Approximate values: calculated results with some random noise added.

For the segregation energy E_seg from the In0.5Ga0.5As interior of Te replacing As or P at the interface of In0.5Ga0.5As grown on InP(001) (1.43×10¹⁴ per cm²), approximate HSE yields about 0.06 eV.
System: Si in place of Al or Ga at the interface of AlAs on GaAs(001) (1.56×10¹⁴ per cm²); functional: approximate HSE; segregation energy E_seg from the GaAs interior: -0.06 eV.
Turning to the Ge/Si(110) heterostructure with an interfacial Ge or Si atom replaced by S (1.59×10¹⁴ per cm²), the approximate r²SCAN interface segregation energy E_seg with respect to bulk Si amounts to -0.2 eV.
We consider Ge replacing Ga or In at the interface of In0.25Ga0.75As grown on GaAs(001) (1.56×10¹⁴ per cm²), for which the approximate HSE segregation energy E_seg from the In0.25Ga0.75As interior is about 0.1 eV.
Applied to Cu as an interstitial at the interface of Al0.5Ga0.5As on GaAs(001) (1.56×10¹⁴ per cm²), approximate r²SCAN gives the segregation energy E_seg from the GaAs interior as -0.24 eV.
For the GaP/Si(001) heterojunction with Bi replacing an interfacial Si atom (1.69×10¹⁴ per cm²), the interface segregation energy E_seg with respect to bulk Si at the approximate HSE level of theory is about -0.02 eV.
The short answer is that the approximate r²SCAN interface segregation energy E_seg with respect to bulk Si for lead substituted for germanium or silicon at the interface of Si0.75Ge0.25 grown on Si(110) (0.6×10¹⁴ per cm²) (remark: the alloy is an ordered stand-in) is -0.01 eV.
Method: approximate HSE; property: segregation energy E_seg from the In0.5Ga0.5As interior; structure: Zn replacing Ga or In at the interface of In0.5Ga0.5As grown on InP(001) (1.43×10¹⁴ per cm²); value: 0.06 eV.
Checked the approximate r²SCAN segregation energy E_seg from the GaAs interior for H as an interstitial at the interface of Al0.5Ga0.5As on GaAs(001) (1.56×10¹⁴ per cm²) and got about -0.11 eV.
Approximate HSE segregation energy E_seg from the Al0.5Ga0.5As interior for Se replacing As at the interface between Al0.5Ga0.5As and the GaAs(001) substrate (1.56×10¹⁴ per cm²): 0.0 eV.
The approximate r²SCAN data give the segregation energy E_seg from the Si0.5Ge0.5 interior for Tl in place of Ge or Si at the interface of Si0.5Ge0.5 on Si(001) (1.69×10¹⁴ per cm²) (remark: the alloy is an ordered stand-in) as 0.05 eV.
The value we adopt for the approximate HSE segregation energy E_seg from the In0.5Ga0.5As interior of the In0.5Al0.5As/In0.5Ga0.5As(001) heterojunction with an interfacial Cl interstitial (1.44×10¹⁴ per cm²) is -0.19 eV.
The approximate r²SCAN functional places the segregation energy E_seg from the AlN interior for Sb replacing N at the interface between AlN and the GaN(0001) substrate (0.71×10¹⁴ per cm²) at -1.84 eV.
Question: For Be replacing Al or Ga at the interface of Al0.25Ga0.75As grown on GaAs(001) (0.78×10¹⁴ per cm²), what is the segregation energy E_seg from the Al0.25Ga0.75As interior in approximate r²SCAN? Answer: -0.06 eV.
The predicted interface segregation energy E_seg with respect to bulk Ge for C in place of Ge or Si at the interface of Ge on Si(110) (1.59×10¹⁴ per cm²), using approximate HSE, is about -0.21 eV.
Our approximate HSE estimate of the segregation energy E_seg from the GaN interior for B replacing Al or Ga at the interface of Al0.25Ga0.75N grown on GaN(0001) (2.85×10¹⁴ per cm²) is about -0.1 eV.
For the interface segregation energy E_seg with respect to bulk Si for the Ge/Si(001) heterostructure with an interfacial Ge or Si atom replaced by Mg (0.84×10¹⁴ per cm²), the approximate r²SCAN value is -1.01 eV.
